Predictions of a model fitted to DFT for real and hypothetical materials:

Sr2Mg3Si2N6 (#15) / ML-r²SCAN / bulk modulus B 121 GPa
CaGa4Be8 (#139) / ML-r²SCAN / bulk modulus B 95 GPa
Ca12Si3Ag11P2Pd8 (R-3m) / ML-r²SCAN / bulk modulus B 69 GPa
Ca2Au2P (#127) / ML-r2SCAN+rVV10 / bulk modulus B 71 GPa
CaYPS (R3m) / ML-r²SCAN / bulk modulus B 70 GPa
La3NiPd3 (#44) / ML-r²SCAN / bulk modulus B 72 GPa
Pt2TiO6 (#162) / ML-r²SCAN / bulk modulus B 242 GPa
Ni12Ge3Te2 (#107) / ML-r2SCAN+rVV10 / bulk modulus B 146 GPa
SiCaZnAl (#47) / ML-r²SCAN / bulk modulus B 65 GPa
K2CoSnSe4 (#121) / ML-r²SCAN / bulk modulus B 26.1 GPa
AgPdCrO4 (#74) / ML-r2SCAN+U / bulk modulus B 161 GPa
HfPtZn2Cd (#156) / ML-r²SCAN / bulk modulus B 125 GPa
Cs2SeCl6 (#225) / ML-r2SCAN+rVV10 / bulk modulus B 16.9 GPa
BaTi2Zn3Re2F10 (#139) / ML-PBEsol / bulk modulus B 84 GPa
NaSr2BiTe (#9) / ML-r2SCAN+rVV10 / bulk modulus B 28.7 GPa
Ba2FeCrO5 (#194) / ML-r2SCAN+U / bulk modulus B 126 GPa
NbGa3MoPd5Rh (P-1) / ML-r²SCAN / bulk modulus B 190 GPa
TaCr2Se4 (C2/m) / ML-r2SCAN+rVV10 / bulk modulus B 75 GPa
Sr2CeMnO6 (#157) / ML-r²SCAN / bulk modulus B 142 GPa
Fr3MnF7 (P1) / ML-r2SCAN+U / bulk modulus B 22.5 GPa
Hf4MoNi3 (#63) / ML-r²SCAN / bulk modulus B 161 GPa
Zr8HgN4 (#44) / ML-r²SCAN / bulk modulus B 162 GPa
Sr4Sb5Al15 (#12) / ML-r2SCAN+rVV10 / bulk modulus B 56 GPa
YZnGeO5 (Pbam) / ML-r2SCAN+U / bulk modulus B 160 GPa